Estimates, from a fitted model

# ML-estimated high-frequency dielectric constant; ML-estimated hardness [GPa]
LaBiO3: 5.3 4.2
EuS0.75O0.25: 6.5 3.0
BeSiP2: 9 13
Cd7BiS12: 7.0 2.2
praseodymium thulium bismuth sulfide (PrTm3Bi6S15): 10 1.9
AlNaS2: 3.8 1.6
thulium scandium oxide (TmScO3): 4.1 9
barium iron oxide (Ba0.61Fe0.39O): 4.7 5.3
magnesium niobium lead oxide (Mg0.1Nb1.9Pb1.83O6.39): 5.8 4.2
SnTa2S6: 12 2.2
strontium titanium tin arsenide (Sr5TiSn2As6): 10 3.4
cadmium monofluoride [#225]: 4.2 1.8
barium lanthanum tantalum nitride (BaLa2Ta2N6): 9 9
KCd2FeMo2S10: 5.8 2.1
Fe1.02Te0.73S0.27: 12 2.1
erbium scandium oxide (ErScO3): 4.1 9
Y0.1Lu0.9F3: 2.4 3.3